Machine-learned estimates follow: all values approximate what the named method would give, and none is a calculation or measurement. Some random noise has been added.

In ML-predicted r²SCAN+rVV10, the relaxed separation work (lower of the values for leaving the impurity on the film or on the substrate) associated with Ag(111) on Ca-terminated CaTiO₃(010) with 12.0 atoms of Cl per square nanometre trapped beneath the film (remark: this method failed a lab check: a work of adhesion's change between two substrates) is 0.92 J/m2.
The ML-predicted HSE data give the pairing energy for neutral defects (positive means attraction) for C in an interstitial position neighboring a Pd-on-Al substitution in theta-alumina as about 2.86 eV.
Next is a silicon vacancy paired with a cobalt dopant on a silicon site (V_{Si}–Co_{Si}) in zincblende SiGe (compositionally ordered alloy), where ML-predicted HSE puts the binding energy (positive if they attract) (between neutral defects) at about 0.6 eV.
Using ML-predicted HSE, we find that the pair binding energy for neutral defects (energy cost of separating the pair) for the (H_N + O_N) complex in c-BN is 2.82 eV.
Turning to a single Li interstitial sitting between the Ba film and the Si(001) surface (remark: an idealized interface), the ML-predicted r²SCAN segregation energy (dopant energy at the best interface site minus that inside the semiconductor) amounts to about 0.2 eV.
The ML-predicted HSE prediction for the total complex binding energy (summed formation energies of the neutral constituents minus that of the neutral cluster) of a cluster of one Sb and three P substituted next to a vacancy in diamond-cubic Ge (Fd-3m) is about 6.0 eV.
Question: For a single In atom replacing Ge at the junction of LaGe and Ge(001) (remark: an idealized interface), what is the segregation energy (negative when the best interface site is more stable than a site inside the semiconductor) in ML-predicted r²SCAN? Answer: about -1.27 eV.
Estimated association energy (neutral defects, energy cost of separating the pair) for Se on Ge's site next to Zr on Ge's site in zinc-blende SiGe (F-43m, an ordered alloy) (ML-predicted HSE): 1.5 eV.
For the binding energy of the complex for neutral defects (> 0 is attractive) of Na on Ge's site next to interstitial Cu in alpha-quartz GeO2 (P3121), ML-predicted HSE yields 5.9 eV.
ML-predicted r²SCAN | the Ca/Si(110) heterointerface hosting Te occupying one Si site (remark: an idealized interface) | bulk-to-interface transfer energy (dopant energy at the best interface site minus that in the semiconductor) | -4.7 eV
